Crystal  Symmetry  Case  Theory  Remark  Result
monoclinic IrPt2La6Te3  C2/m, #12  -  ML-r2SCAN+rVV10  -  predicted energy band gap 0.0 eV
RhGa on top of GaN(0001)  -  -  ML-r2SCAN  -  interfacial energy γ 1.8 J m⁻²
CdBr2(0001) [4H polytype] on RbLuO2(0001)  -  -  ML-r2SCAN+rVV10  this method failed a lab check  ideal work of separation (W_sep) 0.3 J m⁻²
monoclinic Be4LiN3  P21, #4  -  ML-r2SCAN  -  CBM effective mass 0.7 m_e
monoclinic Ga2NiH8  C2/m, #12  -  ML-r2SCAN+U  -  CBM effective mass 0.7 m_e
I41/a SrWO4(001) on F-43m GaAs(110)  -  -  ML-r2SCAN+rVV10 with HSE06 band edges  -  hole barrier from the film into the substrate -4.0 eV
FrAgNaSb  P-3m1  -  ML-HSE06  -  predicted energy band gap 0.6 eV
monoclinic NiMg5  C2/m, #12  Ni_Mg–Mg_Ni double antisite, charge: 0  ML-r2SCAN  -  total energy change on exchanging the positions of two nearby atoms 0.9 eV